Surrogate-model predictions

## baddeleyite-type HfO$_2$, Ni–Sc complex ($\mathrm{Ni_{i}}$–$\mathrm{Sc_{Hf}}$)
ML-estimated HSE06 hybrid DFT results
remark: shallow levels aren't counted
(+1/+2) CTL above the VBM: 1.37 eV

## HfZrO4 (Pc), Te on O's site next to interstitial Fe, an ordered alloy
ML-predicted HSE06 hybrid DFT results
remark: shallow levels aren't counted
(0/+1) CTL above the VBM: 3.6 eV

## wurtzite BeO (P6$_3$mc, hexagonal), Na–Li complex ($\mathrm{Na_{Be}}$–$\mathrm{Li_{Be}}$)
ML-estimated HSE06 hybrid DFT results
remark: shallow levels aren't counted
(-1/0) CTL above the VBM: 1.29 eV

## h-BN, vacancy–Fe complex ($\mathrm{V_{N}}$–$\mathrm{Fe_{B}}$)
surrogate HSE06 hybrid DFT results
remark: shallow levels aren't counted
(-2/-1) CTL above the VBM: 5.34 eV

## HfSiO4 (I41/amd), Cu on Hf's site next to a vacancy of Hf
estimated HSE06 hybrid DFT results
remark: shallow levels aren't counted
(-1/0) CTL above the VBM: 1.02 eV

## MgO (Fm-3m, cubic), Zn–Na complex ($\mathrm{Zn_{Mg}}$–$\mathrm{Na_{Mg}}$)
ML-estimated HSE06 hybrid DFT results
remark: shallow levels aren't counted
(0/+1) CTL above the VBM: 0.36 eV

## zinc-blende GaAs, N–Mn complex ($\mathrm{N_{i}}$–$\mathrm{Mn_{i}}$)
surrogate HSE06 hybrid DFT results
remark: shallow levels aren't counted
(+1/+2) CTL above the VBM: 0.02 eV

## diamond (C), Ga–B complex ($\mathrm{Ga_{C}}$–$\mathrm{B_{C}}$)
ML-HSE06 hybrid DFT results
remark: shallow levels aren't counted
(-1/0) CTL above the VBM: 2.08 eV

## 2H-AlN, N–vacancy complex ($\mathrm{N_{i}}$–$\mathrm{V_{Al}}$)
surrogate HSE06 hybrid DFT results
remark: shallow levels aren't counted
(+2/+3) CTL above the VBM: 0.18 eV

## cubic Sc2O3 (Ia-3), Cu on Sc's site next to Se on O's site
ML-estimated HSE06 hybrid DFT results
remark: shallow levels aren't counted
(-1/0) CTL above the VBM: 2.49 eV

## 4H-SiC (P63mc), Be on Si's site next to Ti on C's site
estimated HSE06 hybrid DFT results
remark: shallow levels aren't counted
(+1/+2) CTL above the VBM: 0.29 eV

## wurtzite GaN (P63mc), interstitial Cl next to interstitial F
ML-HSE06 hybrid DFT results
remark: shallow levels aren't counted
(-2/-1) CTL above the VBM: 3.03 eV

## monoclinic ZrO$_2$ (P2$_1$/c, monoclinic), Si–Li complex ($\mathrm{Si_{Zr}}$–$\mathrm{Li_{Zr}}$)
surrogate HSE06 hybrid DFT results
remark: shallow levels aren't counted
(-1/0) CTL above the VBM: 1.08 eV

## beta-Si$_3$N$_4$, Fe–C complex ($\mathrm{Fe_{Si}}$–$\mathrm{C_{N}}$)
ML-estimated HSE06 hybrid DFT results
remark: shallow levels aren't counted
(-2/-1) CTL above the VBM: 3.5 eV

## corundum (Al$_2$O$_3$), Zr–As complex ($\mathrm{Zr_{Al}}$–$\mathrm{As_{Al}}$)
ML-estimated HSE06 hybrid DFT results
remark: shallow levels aren't counted
(-1/+1) CTL above the VBM: 5.27 eV

## alpha-quartz GeO$_2$ (P3$_1$21, trigonal), vacancy–S complex ($\mathrm{V_{O}}$–$\mathrm{S_{O}}$)
estimated HSE06 hybrid DFT results
remark: shallow levels aren't counted
(+2/+3) CTL above the VBM: 0.28 eV

## hexagonal La$_2$O$_3$, F–C complex ($\mathrm{F_{O}}$–$\mathrm{C_{O}}$)
surrogate HSE06 hybrid DFT results
remark: shallow levels aren't counted
(+3/+5) CTL above the VBM: 2.75 eV

## cubic Y$_2$O$_3$ (Ia-3, cubic), Ga–Ca complex ($\mathrm{Ga_{Y}}$–$\mathrm{Ca_{Y}}$)
ML-HSE06 hybrid DFT results
remark: shallow levels aren't counted
(-3/-1) CTL above the VBM: 5.3 eV

## zinc-blende GaP (F-43m, cubic), Co–Y complex ($\mathrm{Co_{i}}$–$\mathrm{Y_{Ga}}$)
ML-predicted HSE06 hybrid DFT results
remark: shallow levels aren't counted
(-1/0) CTL above the VBM: 2.17 eV

## zinc-blende Si$_{0.5}$Ge$_{0.5}$, O–F complex ($\mathrm{O_{Si}}$–$\mathrm{F_{Ge}}$), an ordered alloy
estimated HSE06 hybrid DFT results
remark: shallow levels aren't counted
(-1/0) CTL above the VBM: 1.03 eV

## diamond-cubic Ge (Fd-3m, cubic), Y–Al complex ($\mathrm{Y_{Ge}}$–$\mathrm{Al_{Ge}}$)
surrogate HSE06 hybrid DFT results
remark: shallow levels aren't counted
(-2/-1) CTL above the VBM: 0.45 eV

## molybdenite (MoS$_2$) (P6$_3$/mmc, hexagonal), Sn–Re complex ($\mathrm{Sn_{Mo}}$–$\mathrm{Re_{Mo}}$)
estimated HSE06 hybrid DFT results
remark: shallow levels aren't counted
(-1/0) CTL above the VBM: 0.25 eV

## InGaZnO$_4$ (P2/m, monoclinic), O–As complex ($\mathrm{O_{Ga}}$–$\mathrm{As_{Zn}}$), an ordered alloy
estimated HSE06 hybrid DFT results
remark: shallow levels aren't counted
(+2/+3) CTL above the VBM: 1.25 eV

## cubic InP (F-43m, cubic), vacancy–Ag complex ($\mathrm{V_{In}}$–$\mathrm{Ag_{In}}$)
estimated HSE06 hybrid DFT results
remark: shallow levels aren't counted
(-2/-1) CTL above the VBM: 0.87 eV